Estimated by a model fitted to DFT

At the estimated HSE level, substitutional Ag on the Ga site next to vanadium in an interstitial position in wurtzite gallium(III) nitride shows a complex binding energy (isolated defects minus complex) for Ag_Ga′′ + vanadiumᵢ• ⇌ (Ag_Ga–vanadiumᵢ)′ of 1.87 eV.